# Output of a DFT surrogate for materials that may not exist (not calculations)

* a-Hf–Lu–O–N (30.9 at.% Hf, 5 at.% Lu, 53.1 at.% O and 10.9 at.% N): ML-r²SCAN with HSE06's shift (remark: a learned potential made the glass; this method failed a lab check) estimated Tauc-plot optical bandgap 4.05 eV
* InP–InGaAs (In fraction 0.4375) heterointerface grown on GaAs$_{0.5625}$Sb$_{0.4375}$(110): ML-HSE06+SOC (remark: this method failed a lab check) VBM of InP relative to In$_{0.4375}$Ga$_{0.5625}$As -0.42 eV
* cubic HfN(100)/α-Mg$_{3}$Sb$_{2}$(10$\bar{1}$1) Schottky contact: ML-r²SCAN+rVV10 with HSE06 band edges (remark: this method failed a lab check) n-type SBH -0.24 eV
* SrSnO3/NaNbO3 on SrTiO3(001): an ML model of a dielectric-dependent hybrid+SOC (remark: this method failed a lab check) VBM of SrSnO$_{3}$ relative to NaNbO$_{3}$ -0.54 eV